triclinic Cd$_6$GaGe$_3$As$_4$PN$_8$ [P1] by ML-r2SCAN+rVV10 -> cohesive energy of the solid 3.5 eV per atom
orthorhombic Ta$_9$GeAs$_3$P$_3$ [Pnma] by ML-r2SCAN -> cohesive energy of the solid 6.5 eV per atom
orthorhombic GaScN$_2$ [Amm2] by ML-r2SCAN -> cohesive energy of the solid 5.3 eV per atom
monoclinic BaLaBeO$_3$F [C2/m] by ML-r2SCAN+rVV10 -> cohesive energy of the solid 6.3 eV per atom